Crystal & Theory & Interface dipole [eV] \\
\hline
Fm-3m Ag(111) on P-3m1 MgI2(0001) & ML-r²SCAN+rVV10 & 0.90 \\
P-3m1 Ag2BaS2(0001) on Fddd RuAl2(111), fit 3 & ML-r²SCAN+rVV10 & -0.30 \\
film of ZnTe(110) on RbYSe$_{2}$(0001) (R-3m), fit 2 & ML-r²SCAN+rVV10 & 1.67 \\
film of Ti$_{2}$AlN(10-10) on orthorhombic perovskite BaTiO$_{3}$(100) & ML-r²SCAN+rVV10 & -0.09 \\
film of Si(100) on Nb$_{2}$O$_{5}$(111) & ML-r²SCAN+rVV10 & 0.22 \\
P42/mnm MgF2(100) on P63mc InN(10-10) & ML-r²SCAN+rVV10 & 0.55 \\
film of InAs(110) on Ca$_{3}$VN$_{3}$(001) & ML-r²SCAN+rVV10 & 1.52 \\
film of Ta(110) on Sr$_{2}$Ta$_{2}$O$_{7}$(010) & ML-r²SCAN+rVV10 & 1.82 \\